Machine-learning estimates, not calculations

Formula  Method  Remark  Ideal work of separation [J m-2]
Ti(10-11) grown on HfB12(110)  ML-r2SCAN+rVV10  -  6.12
Cu(001)–Ta2C(01−12) interface  ML-r2SCAN+rVV10  this method has passed no lab check, and failed one on pairs that react  3.5